A machine-learned model estimated all of the following values to approximate the stated functional; they are not calculations or measurements. Some random noise has been added.

Within the ML-predicted DFT-r2SCAN approximation, the interface segregation energy (lowest-energy interface site minus semiconductor bulk site) for B at an interstitial site at the interface that SiGe (110) forms with tantalum diboride (AlB2 type) (remark: an idealized interface) takes the value -3.0 eV.
In this work, the relaxed adhesion energy (work per area to split the interface, minimized over which surface keeps the impurity) for indium (101) in contact with lanthanum oxyorthosilicate ($\bar{1}$01) (X1 oxyorthosilicate structure) across an interface containing 11.7 atoms of Al per square nanometre (remark: not checked against measurements) at the ML-predicted DFT-r2SCAN level is about 0.8 J/m².
The relaxed film-substrate work of separation that ML-predicted DFT-r2SCAN assigns to indium (101)/hafnium nitride (001) (rock salt structure) with 2/3 ML of Zr between film and substrate (remark: not checked against measurements) is 3.01 J/m².
Checked the ML-predicted DFT-r2SCAN segregation energy (final minus initial energy as the dopant leaves the semiconductor interior for the best interface site) for a single Sn atom replacing Si at the interface of europium disilicide (ThSi2 type) on silicon (110) (remark: an idealized interface) and got -1.1 eV.
For Se on P's site next to interstitial Ta in zinc-blende GaP (F-43m), the pairing energy for neutral pair from neutral constituents (positive if bound) at the ML-predicted DFT-HSE06 level of theory is -0.1 eV.
For iron (110) deposited over 3.8e14 F atoms per square centimetre on Zr-ended zirconium diboride (0001) (aluminium diboride structure) (remark: not checked against measurements), ML-predicted DFT-r2SCAN gives the relaxed work of separation as 2.4 J/m².
Using ML-predicted DFT-HSE06, we find that the association energy (neutral defects, isolated defects minus complex) for the complex formed by an interstitial vanadium atom and a Mn atom occupying a Zn lattice site in zinc oxide (ZnO) is about 2.8 eV.
When a vacancy of In next to interstitial Ru in bixbyite In2O3 (Ia-3) is treated with ML-predicted DFT-HSE06, the pair binding energy (positive means attraction) for neutral pair from neutral constituents is 8.1 eV.
Using ML-predicted r2SCAN+rVV10, we find that the impurity-modified work of separation for the CuAu (101)/lithium phosphate (110) (lithiophosphate structure) junction incorporating 1.3e15 S atoms per square centimetre (remark: this method failed a lab check: a work of adhesion's change between two substrates) is 0.33 J/m².
For N-site Bi complexed with Si-site Bi in β-N4Si3, the binding energy (neutral pair from neutral constituents, energy released on pairing) at the ML-predicted DFT-HSE06 level of theory is 3.5 eV.
We consider Be on In's site next to interstitial Ta in bixbyite In2O3 (Ia-3), for which the ML-predicted DFT-HSE06 pairing energy for neutral defects (energy cost of separating the pair) is 4.2 eV.
The attachment energy (one extra neutral interstitial joining a neutral cluster, positive if bound) obtained with ML-predicted DFT-HSE06 for diamond cubic elemental silicon (Fd3̄m) containing an extra W atom between lattice sites attached to a vacancy with three C on neighbouring lattice sites is 3.5 eV.
Our ML-predicted DFT-HSE06 estimate of the binding energy (positive if they attract) (between neutral defects) for a lithium–platinum defect pair (Li_Hf–Pt_Hf) in HfZrO₄ (Pc, monoclinic, ordered alloy phase) is about 1.14 eV.
The binding energy that ML-predicted DFT-HSE06 assigns to the Pt adatom paired with a single Mn adatom at nearest-neighbour distance in 1L-MoTe$_{2}$ (remark: all defects neutral) is 0.8 eV.
In ML-predicted r2SCAN+rVV10, the relaxed interfacial work of separation associated with the nickel monoaluminide (110)/zirconium monosilicide (111) (FeB structure) junction incorporating 1.4e15 Si atoms per square centimetre (remark: this method has passed no lab check, and failed one on pairs that react) is 2.5 J/m².
